These calculated values have been blurred a little, so none is exact

Snᵢ diffusion in bixbyite In₂O₃ (space group Ia3̄, #206) (charge state +4) was studied in approximate HSE06 (remark: In r2SCAN a form with the displaced host atom further from the guest, or the host further rearranged, lies up to 0.9 eV below the lowest compact form; The r2SCAN search in 320 sites also met a path whose top is at only about 1.4 eV; The lowest form's or the saddle's largest moves, in the smaller cell and then in HSE06, add up to over 0.8 Å, so HSE06's value is less sure), where its barrier to long-range migration in three dimensions equals 1.47 eV.
The Sn–O complex (Sn_Si–Oᵢ) in low quartz (SiO₂) was studied in approximate HSE06, where its (1+/0) CTL above the VBM equals 1.85 eV.
Within approximate HSE06, interstitial H next to interstitial H in zinc-blende GaP (space group F-43m) is found to have a binding energy (Fermi level at the conduction band minimum, energy cost of separating the pair) of 0.49 eV.
The B–H complex (B_Ga–Hᵢ) in hexagonal GaN was studied in approximate HSE06, where its binding energy (neutral pair from neutral constituents, energy cost of separating the pair) equals 1.46 eV.
Within approximate HSE06, Nb on Ti's site next to Y on Ti's site in anatase TiO2 (space group I41/amd) (remark: the host may rearrange around Nb_Ti–Y_Ti(+2); the host may rearrange around Y_Ti(+1)) is found to have a binding energy (Fermi level at the host's own trapped hole's level, energy cost of separating the pair) of 0.06 eV.
Within approximate HSE06, Be vacancy in wurtzite BeO (space group P63mc) is found to have a (1+/0) CTL above the VBM of 1.34 eV.
The Ca–Sc complex (Ca_Al–Sc_Al) in 2H-AlN was studied in approximate HSE06, where its (0/1-) CTL below the CBM equals 4.25 eV.
Within approximate HSE06, La on Zr's site next to Sr on Hf's site in HfZrO4 (space group Pc) (an ordered alloy) (remark: the host may rearrange around La_Zr–Sr_Hf(+1); the host may rearrange around Sr_Hf(+1)) is found to have a binding energy ((La_Zr–Sr_Hf)¹⁺ formed from La_Zr⁰ + Sr_Hf¹⁺, energy cost of separating the pair) of 0.27 eV.
The Si–vacancy complex (Si_Ga–V_Ga) in indium gallium zinc oxide (InGaZnO₄) (space group P2/m, #10) (long-range-ordered alloy) was studied in approximate HSE06 (remark: Si_Ga–v_Ga can rearrange into a lower defect; v_Ga can rearrange into a lower defect), where its binding energy ((Si_Ga–V_Ga)²⁻ formed from Si_Ga¹⁺ + V_Ga³⁻, energy cost of separating the pair) equals 1.8 eV.
The vacancy–vacancy complex (V_W–V_W) in 2H-WSe₂ (space group P6₃/mmc, #194) was studied in approximate HSE06, where its binding energy ((V_W–V_W)⁰ formed from V_W⁰ + V_W⁰, energy cost of separating the pair) equals 2.78 eV.
Within approximate HSE06, the Ba–C complex (Ba_Hf–C_O) in monoclinic HfO₂ (space group P2₁/c, #14) (remark: the host may rearrange around Ba_Hf–C_O(+6); Ba_Hf–C_O(+6) may not be converged; the host may rearrange around Ba_Hf–C_O(+4); Ba_Hf–C_O(+4) may not be converged) is found to have a (6+/4+) CTL above the VBM of 0.17 eV.
The C–O complex (C_Al–Oᵢ) in α-Al₂O₃ (space group R3̄c, #167) was studied in approximate HSE06, where its binding energy ((C_Al–Oᵢ)³⁻ formed from C_Al¹⁻ + Oᵢ²⁻, energy cost of separating the pair) equals 2.26 eV.
Si on Al's site next to a vacancy of Al in rhombohedral LaAlO3 (space group R-3c) was studied in approximate HSE06 (remark: the host may rearrange around Si_Al–v_Al(+1)), where its binding energy ((Si_Al–V_Al)¹⁺ formed from Si_Al¹⁺ + V_Al⁰, energy cost of separating the pair) equals 0.38 eV.
Within approximate HSE06, a Mg substitutional on Si adjacent to a vanadium substitutional on Si in 4H-SiC is found to have a binding energy ((Mg_Si–vanadium_Si)¹⁺ formed from Mg_Si⁰ + vanadium_Si¹⁺, energy cost of separating the pair) of 1.09 eV.
Within approximate HSE06, the O–H complex (O_F–Hᵢ) in fluorite CaF₂ is found to have a binding energy ((O_F–Hᵢ)⁰ formed from O_F¹⁻ + Hᵢ¹⁺, energy cost of separating the pair) of 2.98 eV.
Within approximate HSE06, O on P's site next to P on In's site in zinc-blende InP (space group F-43m) is found to have a binding energy ((O_P–P_In)³⁺ formed from O_P¹⁺ + P_In²⁺, energy cost of separating the pair) of 0.65 eV.
Within approximate r²SCAN, Se migration by the vacancy mechanism in Si (space group Fd-3m) (diamond-cubic, on Si's site, paired with a vacancy of Si, charge 0, unpaired electrons: 2) (remark: If the spin changes on the way, to 0 unpaired electrons, the barrier in r2SCAN could be as low as 2.00 eV; If the spin changes on the way, to 0 unpaired electrons, the barrier in HSE06 could be as low as 2.01 eV) is found to have a barrier to long-range migration in three dimensions of 2.27 eV.
Within approximate HSE06, the vacancy–H complex (V_W–Hᵢ) in 2H-WS₂ (space group P6₃/mmc, #194) is found to have a binding energy ((V_W–Hᵢ)²⁻ formed from V_W²⁻ + Hᵢ⁰, energy cost of separating the pair) of 2.09 eV.
The Li–N complex (Li_Ga–N_O) in monoclinic Ga₂O₃ was studied in approximate HSE06, where its binding energy ((Li_Ga–N_O)²⁺ formed from Li_Ga⁰ + N_O²⁺, energy cost of separating the pair) equals 3.41 eV.
Within approximate HSE06, As on Ga's site next to a vacancy of Ga in zinc-blende GaAs (space group F-43m) (remark: As_Ga–v_Ga(+1) can rearrange into a lower defect; As_Ga–v_Ga can rearrange into a lower defect) is found to have a (1+/0) CTL below the CBM of 1.35 eV.
Within approximate r²SCAN, P migration by the interstitial mechanism in LiTaO3 (space group R3c) (rhombohedral, charge +5) (remark: In r2SCAN a form with the displaced host atom further from the guest, or the host further rearranged, lies up to 1.1 eV below the lowest compact form; The lowest form's or the saddle's largest moves, in the smaller cell and then in HSE06, add up to over 0.8 Å, so HSE06's value is less sure) is found to have a barrier to long-range migration in three dimensions of 2.52 eV.
Within approximate HSE06, Al on Zr's site next to La on Zr's site in monoclinic ZrO2 (space group P21/c) (remark: the host may rearrange around Al_Zr–La_Zr(0)) is found to have a (0/2-) CTL above the VBM of 2.08 eV.
Within approximate HSE06, Heᵢ diffusion in bixbyite Sc₂O₃ (space group Ia3̄, #206) (charge state 0) is found to have a barrier to long-range migration in three dimensions of 1.19 eV.
The Ge–vacancy complex (Ge_La–V_O) in A-type La₂O₃ was studied in approximate HSE06, where its (3+/1+) CTL above the VBM equals 2.47 eV.